Estimated by a model fitted to DFT

With estimated HSE06, we obtain for the Mg-on-Hf substitution as a nearest neighbour of the Cr_i defect in monoclinic HfO2 in P21/c a binding energy (positive if they attract) (Fermi level at the conduction band's bottom) of -0.16 eV.

With surrogate HSE06, we obtain for Zn on Hf's site next to interstitial N in HfZrO4 in Pc (an ordered alloy) a binding energy in the neutral charge state of 4.04 eV.

With ML-estimated HSE06, we obtain for the nearest-neighbour pair of a single K interstitial and the C_i defect in silicon a binding energy of the complex formed via C_i(0) + K_i(+1) → C_i–K_i(+1) of 0.73 eV.

With ML-estimated HSE06, we obtain for the As_Cu-Na_Cu pair in Cu2O in Pn-3m a fixed-charge binding energy for As_Cu(0) + Na_Cu(0) → As_Cu–Na_Cu(0) of 0.23 eV.

With ML-predicted HSE06, we obtain for a single Fe atom replacing Zr and a single Cl interstitial side by side in baddeleyite (ZrO2) a binding energy (positive if they attract) (between neutral defects) of 2.04 eV.

With surrogate HSE06, we obtain for an interstitial Be atom paired with C at an interstitial site at nearest-neighbour distance in rutile GeO2 an association energy for Be_i(+2) + C_i(+1) → Be_i–C_i(+3) of -0.28 eV.

Calculations on a defect pair of vanadium substituting for Si and vanadium substituting for Si in 4H-SiC with ML-estimated DFT-HSE06 yield a binding energy of the complex ((vanadium_Si-vanadium_Si)⁺² from vanadium_Si⁺¹ + vanadium_Si⁺¹, positive = bound) of -0.3 eV.

Calculations on the Mg_Ga-Na_Ga complex in wurtzite GaN with surrogate HSE06 yield a defect-pair binding energy for Mg_Ga(-1) + Na_Ga(-2) → Mg_Ga–Na_Ga(-3) of -1 eV.